ML-r²SCAN predicts that the aluminum lead fluoride AlPbF5 (space group P21/c, No. 14) has a bandgap calculated with spin–orbit coupling (SOC) of 5.21 eV.
ML-r²SCAN and r²SCAN+rVV10 predicts that the sodium gold chloride NaAuCl4 (space group C2/c, No. 15) has a maximum polar-mode LO frequency ω_LO of 361 cm^-1.
ML-r²SCAN gives Ag8Au2Al intermetallic (space group Imm2, No. 44) a ρ × λ (worst axis) of 14.1 ×10⁻¹⁶ Ω m².
ML-r²SCAN+U predicts that MnSiO3 (space group R-3, No. 148) has an estimated direct-gap volume deformation potential a_V of -2.69 eV.